Learned estimates of DFT results:

Within ML-DD-RSH-CAM, S vacancy in Na3NbS4 (P-43m) (remark: further charges may be stable) is found to have a (0/−1) charge transition level above the VBM of 4.87 eV.
A N$_\text{O}$ center in strontium gallium tantalate (Sr$_2$GaTaO$_6$) (#87) was studied in ML-DD-RSH-CAM (remark: further charges may be stable), where its (0/−1) charge transition level above the VBM equals 2.67 eV.
Within ML-r2SCAN with HSE06 band edges, a Ge$_\text{Si}$ center in AgCuCdSiSe$_4$ (#82) (remark: further charges may be stable) is found to have a (0/−1) charge transition level above the VBM of 1.59 eV.
Within ML-HSE06, a Sb$_\text{Te}$ center in K$_2$Ni$_3$Te$_4$ (#70) (remark: further charges may be stable) is found to have a (0/−1) charge transition level above the VBM of 0.48 eV.
Within ML-HSE06, a V$_\text{Ni}$ center in nickel diphosphide (NiP$_2$) (#15) (remark: further charges may be stable) is found to have a (0/−1) charge transition level above the VBM of 0.32 eV.
A Sb$_\text{Se}$ center in Zn$_3$Al$_2$Se$_6$ (#146) was studied in ML-r2SCAN+rVV10 with HSE06 band edges (remark: further charges may be stable), where its (0/−1) charge transition level above the VBM equals 1.26 eV.
A Cl$_\text{O}$ center in Ba$_4$RhNbO$_8$ (#2) was studied in ML-r2SCAN with HSE06 band edges (remark: further charges may be stable), where its (0/−1) charge transition level above the VBM equals 2.33 eV.
Within ML-HSE06, a Mn$_\text{Ga}$ center in GaTeCl (#58) (remark: further charges may be stable) is found to have a (0/−1) charge transition level above the VBM of 0.73 eV.
A V$_\text{Li}$ center in Li$_5$GdO$_4$ (#61) was studied in ML-r2SCAN with HSE06 band edges (remark: further charges may be stable), where its (0/−1) charge transition level above the VBM equals 1.30 eV.
Within ML-r2SCAN with HSE06 band edges, a Cl$_\text{S}$ center in zinc monosulfide (ZnS) (#186) (remark: further charges may be stable) is found to have a (0/−1) charge transition level above the VBM of 3.35 eV.
Within ML-r2SCAN+rVV10 with HSE06 band edges, a C$_\text{S}$ center in Rb$_2$AgNbS$_4$ (#70) (remark: further charges may be stable) is found to have a (0/−1) charge transition level above the VBM of 1.91 eV.
Within ML-r2SCAN with HSE06 band edges, a Pt$_\text{Mg}$ center in Mg$_2$ZrPt (#216) (remark: further charges may be stable) is found to have a (0/−1) charge transition level above the VBM of 0.28 eV.
Cu on the Er site in Ag2ErTbSe4 (Cmm2) was studied in ML-r2SCAN with HSE06 band edges (remark: further charges may be stable; 4f levels left out), where its (0/−1) charge transition level above the VBM equals 0.07 eV.
Within ML-DD-RSH-CAM, In on Te's site in In2TeS (R3m) (remark: further charges may be stable) is found to have a (0/−1) charge transition level above the VBM of 0.74 eV.
A V$_\text{O}$ center in gallium orthoniobate (GaNbO$_4$) (#12) was studied in ML-DD-RSH-CAM (remark: further charges may be stable), where its (0/−1) charge transition level above the VBM equals 5.14 eV.
A V$_\text{N}$ center in C$_5$H$_5$BaClN$_3$O$_3$ (#18) was studied in ML-DD-RSH-CAM (remark: further charges may be stable), where its (0/−1) charge transition level above the VBM equals 4.80 eV.
Cu on Zn's site in ZnCN2 (I-42d) was studied in ML-DD-RSH-CAM (remark: further charges may be stable), where its (0/−1) charge transition level above the VBM equals 3.55 eV.
Within ML-HSE06, a Mg$_\text{In}$ center in diindium trioxide (In$_2$O$_3$) (#167) (remark: further charges may be stable) is found to have a (0/−1) charge transition level above the VBM of 0.71 eV.
Within ML-HSE06, Si on Al's site in Mg2Al2Se4S (P-3m1) (remark: further charges may be stable) is found to have a (0/−1) charge transition level above the VBM of 1.60 eV.
A Ni$_\text{Ag}$ center in BaAgTeF (#129) was studied in ML-r2SCAN+rVV10 with HSE06 band edges (remark: further charges may be stable), where its (0/−1) charge transition level above the VBM equals 1.81 eV.
Within ML-r2SCAN with HSE06 band edges, a Cl$_\text{Se}$ center in ullmannite-type BiIrSe (remark: further charges may be stable) is found to have a (0/−1) charge transition level above the VBM of 1.21 eV.
Within ML-HSE06, an Y$_\text{Sb}$ center in Y$_3$SbO$_7$ (#20) (remark: further charges may be stable) is found to have a (0/−1) charge transition level above the VBM of 0.75 eV.
A N$_\text{O}$ center in xenotime terbium(III) phosphate was studied in ML-r2SCAN with HSE06 band edges (remark: further charges may be stable; 4f levels left out), where its (0/−1) charge transition level above the VBM equals 2.90 eV.
Within ML-HSE06, S vacancy in GaMoS4 (Amm2) (remark: further charges may be stable) is found to have a (0/−1) charge transition level above the VBM of 1.11 eV.
A Ra$_\text{i}$ center in RaCuSF (#129) was studied in ML-HSE06 (remark: further charges may be stable), where its (0/−1) charge transition level above the VBM equals 2.45 eV.
A Sb$_\text{Te}$ center in chalcopyrite copper indium ditelluride was studied in ML-HSE06 (remark: further charges may be stable), where its (0/−1) charge transition level above the VBM equals 0.10 eV.
Within ML-HSE06, an In$_\text{Se}$ center in KInSe$_2$ (#61) (remark: further charges may be stable) is found to have a (0/−1) charge transition level above the VBM of 1.95 eV.
Within ML-DD-RSH-CAM, a V$_\text{F}$ center in HgMnF$_6$ (#148) (remark: further charges may be stable) is found to have a (0/−1) charge transition level above the VBM of 5.84 eV.
Within ML-r2SCAN+rVV10 with HSE06 band edges, a Li$_\text{Be}$ center in Be$_2$PtO$_3$ (#131) (remark: further charges may be stable) is found to have a (0/−1) charge transition level above the VBM of 0.34 eV.
N on O's site in MgSe2O5 (Pbcn) was studied in ML-DD-RSH-CAM (remark: further charges may be stable), where its (0/−1) charge transition level above the VBM equals 2.14 eV.
A Mg$_\text{Ga}$ center in cadmium gallium sulfide (CdGa$_2$S$_4$) (#82) was studied in ML-r2SCAN with HSE06 band edges (remark: further charges may be stable), where its (0/−1) charge transition level above the VBM equals 0.72 eV.
A V$_\text{Ge}$ center in MgGe$_2$O$_3$ (#62) was studied in ML-HSE06 (remark: further charges may be stable), where its (0/−1) charge transition level above the VBM equals 0.22 eV.